Estimates, from a fitted model

Each compound, then its ML-estimated ion-clamped dielectric constant
RbZrTe₃Ag = 9.8
Bi₀.₃₄Y₀.₆₆VO₄ (I4₁/amd, no. 141) = 4.50
Ba1.83Zn0.57Nb1.43O6.39 = 4.52
BiV5S8 = 14.2
Sn₀.₁Ge₀.₉Se = 15.2
Mn₃Bi₄Sm₂S₁₂ = 10.4
CoLu₂BaO₅ (Immm, no. 71) = 4.26
BiBTeO2 = 6.4